Estimated by a model fitted to DFT

| formula | symmetry | system | theory | pair binding energy for (Ti_Hf-vanadium_i)^{-} from Ti_Hf^{-} + vanadium_i^{0} (positive if bound) [eV] |
|---|---|---|---|---|
| monoclinic hafnium dioxide | P21/c | interstitial vanadium complexed with a Ti substitutional on Hf | estimated DFT-HSE06 | 0.68 |